Neural-network predictions for possibly hypothetical materials (not calculations).

Ga2AlY3O9 (space group C2) by ML-DFT (r2SCAN) (remark: without LO-TO splitting) => highest optical phonon frequency at Γ 762 1/cm